We take the ML-estimated elastic constant C44 of CuNiCO4 to be 42.8 GPa.
We take the ML-estimated dielectric constant ε_∞ of Sr3BiTe4AsO11 to be 5.2.
We take the ML-estimated lattice constant a of K2SbH4O6 (I4/mmm) to be 7.73 ångströms.
We take the ML-estimated highest optical mode frequency of praseodymium silicide (Pr3Si8) to be 400 cm⁻¹.
We take the ML-estimated fundamental band gap of BaMo2P0.25As1.75O12 to be 3.2 eV.
We take the ML-estimated fundamental band gap of magnesium sodium phosphide (Mg4NaP3) to be 2.3 eV.
We take the ML-estimated fundamental band gap of copper bismuth oxide (Cu1.8Bi0.2O) to be 2.4 eV.
We take the ML-estimated fundamental band gap of TlGaO2 to be 3.1 eV.